crystal; symmetry; system; theory; remark; result
Pt3W on amorphous HfO2 with 4.5 O/nm² between them; -; -; ML-r²SCAN; a learned potential made the glass; unrelaxed interfacial separation energy per unit area 2.77 J/m²
hexagonal BN (0001)/orthorhombic BaCu2Se2 (001) stack; -; -; ML-r2SCAN+rVV10 with HSE06 band edges; -; valence-band offset (BN minus BaCu2Se2) -2.19 eV
monoclinic GaO4P; P21/c; -; ML-HSE; -; predicted band gap 6.11 eV
amorphous Zr0.58Ti0.35Nb0.07O2.035; -; -; ML-r2SCAN+rVV10; a learned potential made the glass; E 131 GPa
Pt3Be on amorphous HfO2 with 2 O/nm² between them; -; -; ML-r²SCAN; "a learned potential made the glass; this method failed a lab check"; effective work function of the metal on the dielectric 5.22 eV
Ga3RhO6; Cm; -; ML-HSE; -; electronic contribution to the dielectric constant 4.18
cubic F8Li6Zn; Fm-3m; -; ML-r2SCAN+U; -; effective mass (holes) 4.5 mₑ
Pm-3m ScAl3(100) on C2/c SnNb2O6(100); -; -; ML-r2SCAN+rVV10 with HSE06 band edges; this method failed a lab check; φ_Bn 0.50 eV
amorphous Si0.33In0.24Zr0.23Mg0.2O1.68; -; -; ML-r2SCAN+rVV10; a learned potential made the glass; mass per unit volume 4.38 g cm⁻³
cubic Co2NbW; Fm-3m; -; ML-r²SCAN; -; room-temperature resistivity 38.6 μΩ-cm
rhombohedral F14HNbTe9Tl14; R-3m; -; ML-r2SCAN+rVV10; -; effective mass of electrons 0.67 mₑ
triclinic C4H6N2O7SSr; P-1; -; ML-r2SCAN+rVV10; -; enthalpy of formation -1.06 eV atom⁻¹
monoclinic RhScTa2Te11; C2/m; -; ML-r2SCAN+rVV10; -; intraband plasma frequency 1.82 eV
Zn3W2O9; P21/m; -; ML-HSE; without LO-TO splitting; top zone-centre optical mode 1032 1/cm
amorphous Si–N (75 at.% Si and 25 at.% N, 2.375 g/cc); -; -; ML-r2SCAN+rVV10; a learned potential made the glass; E 134 GPa
tetragonal Hf2In2Sc16Se11; P-4m2; -; ML-r2SCAN+D4; -; shear modulus G 47.7 GPa
trigonal O6Pt2Ra; P-31m; -; ML-r2SCAN+rVV10; -; compression modulus 100 GPa
rhombohedral Bi2Se4Zn (10-14) surface; R-3m; -; ML-r2SCAN+D4; -; VBM depth below vacuum 5.07 eV
amorphous Si43Y35Al22 oxynitride with 12% N; -; -; ML-r2SCAN+rVV10; a learned potential made the glass; E_form -3.11 eV atom⁻¹
monoclinic Mg3Sc2Y4; P2/m; -; ML-r2SCAN+rVV10; -; shear modulus G 24.9 GPa
amorphous Sn64Hf18K16N2 oxide; -; -; ML-r2SCAN with HSE06's shift; "a learned potential made the glass; this method failed a lab check"; predicted Tauc gap 3.01 eV
hexagonal CoIn5Sb3; P63/mcm; -; ML-r2SCAN+rVV10; -; compression modulus 53 GPa
WS2 monolayer channel with a Sc0.7Mg0.3O0.82N0.35 dielectric; -; -; ML-r2SCAN with hybrid band edges; "a learned potential made the glass; this method failed a lab check"; conduction band offset (CBO, Sc0.7Mg0.3O0.82N0.35 relative to WS2) 2.28 eV
trigonal In2MgSe3; P3m1; -; ML-r2SCAN+rVV10; without LO-TO splitting; top zone-centre optical mode 310 1/cm
P63/mmc Ta2AlC(0001) on P31c Ge3N4(10-10); -; -; ML-r2SCAN+rVV10 with HSE06 band edges; this method failed a lab check; φ_Bn 1.20 eV
orthorhombic AsSn3; Pmm2; -; ML-r2SCAN+rVV10; -; intraband plasma frequency 7.19 eV
tetragonal Cu2Si2Zr (1 1 4) surface; I4/mmm; -; ML-r²SCAN; -; work function 4.35 eV
trigonal In2N3P3Ta7; P-3m1; -; ML-r²SCAN; -; shear modulus G 84 GPa
orthorhombic CaIn (0 1 0) surface; Cmcm; -; ML-r²SCAN; -; surface energy γ 0.50 J/m²
orthorhombic AlF3; Cmcm; Ni-on-Al substitution; ML-HSE; further charges may be stable; ε(+1/0) − E_v 1.54 eV
monoclinic LaMo3N8Zr3; P2; -; ML-r²SCAN; -; compression modulus 228 GPa
amorphous Zr80Au15Cu5; -; -; ML-r²SCAN; a learned potential made the glass; E_form -0.12 eV atom⁻¹